{"formula": "monoclinic holmium aluminum palladium oxide (Ho7Al6Pd2O20)", "sg": "C2/c, #15", "xc": "ML-r2SCAN+U shifted to the HSE06 gap", "remark": "4f levels left out", "estimated energy difference ΔE (absorption onset minus band gap) [eV]": 0.105}
{"formula": "orthorhombic Nb2CuZn3Ga2 intermetallic", "sg": "Imm2, #44", "xc": "ML-DFT-r2SCAN", "atomisation energy per atom including spin-orbit effects [eV atom⁻¹]": 3.56}
{"formula": "rhombohedral Rb2Cu6Sn3Ge3Te16", "sg": "R-3, #148", "xc": "ML-r2SCAN+rVV10 and r2SCAN", "polaron-renormalized electron effective mass [m_e]": 0.315}
{"formula": "tetragonal LuSc3Re8 intermetallic", "sg": "I422, #97", "xc": "ML-DFT-r2SCAN", "ρλ figure of merit along the worst transport axis [×10⁻¹⁶ Ω m²]": 17.3}